ML-r²SCAN with hybrid band edges predicts that amorphous Si0.9Mg0.1O1.9 deposited on InGaAs2 (remark: a learned potential made the glass; this method failed a lab check) has an electron barrier of 4.48 eV.
ML-r2SCAN gives RbCdZrF7 (110) [Cmcm] (from the bulk band edges) an ionization potential of 8.55 eV.
ML-r2SCAN predicts that Zr8MnW3N16 [I4/mmm] has a predicted band gap of 0.00 eV.
an ML model of a dielectric-dependent hybrid with spin–orbit coupling predicts that the interface of CaZrO3 with SrHfO3 (substrate: LaInO3(001)) (remark: this method failed a lab check) has a hole barrier from the first layer into the second of 0.07 eV.
ML-r²SCAN+U gives Ba2PoTeO6 (01-12) [R-3m] (from the bulk band edges) an ionization potential of 3.66 eV.
ML-r2SCAN predicts that glassy Si29.5Mg10.9O38.7N20.8 (remark: a learned potential made the glass) has a formation energy of -2.20 eV/atom.
ML-r2SCAN predicts that amorphous Al2O3 covered by CdNb, with 4.5 O/nm² at the interface (remark: a learned potential made the glass) has a unrelaxed work of separation of 2.15 J/m².
ML-HSE06 gives Y2CuGe2O8 [Cm] a predicted band gap of 4.00 eV.
ML-r²SCAN with hybrid band edges predicts that amorphous Si0.7Y0.3O1.13N0.48 deposited on 4H-SiC (remark: a learned potential made the glass; this method failed a lab check) has an electron barrier of 1.74 eV.
ML-HSE06 with spin–orbit coupling predicts that InP/Zn0.8125Cd0.1875Se on InP(001) (remark: this method failed a lab check) has an electron barrier from the first layer into the second of 0.17 eV.
ML-r2SCAN predicts that Ca2MgRu2 [Immm] has a predicted band gap of 0.00 eV.
ML-r²SCAN+rVV10 predicts that glassy Si33.6Y5.5O31.7N29.2 (remark: a learned potential made the glass) has a density of 3.14 g/cm³.
ML-r2SCAN predicts that SrMgGe2O6 [Cmcm] has a bulk modulus of 90 GPa.
ML-r2SCAN predicts that Y2IrAu16 [R3m] has a plasma frequency of 3.69 eV.
ML-r²SCAN+rVV10 with HSE06 band edges predicts that hexagonal Ti(10-10)/monoclinic SrBiO3(10-1) (remark: this method failed a lab check) has an electron barrier of -0.29 eV.
ML-HSE06 with spin–orbit coupling gives In0.8125Ga0.1875As0.375P0.625/In0.3125Al0.6875P on InP(001) (remark: this method failed a lab check) a hole barrier from the first layer into the second of 0.28 eV.